# A fitted model's guesses for materials that may not exist (not first-principles results)

| Crystal | Space group | Functional | Work function φ [eV] |
|---|---|---|---|
| hexagonal Rh2In5(10-12) surface | P63/mmc, #194 | ML-DFT (r2SCAN) | 4.2 |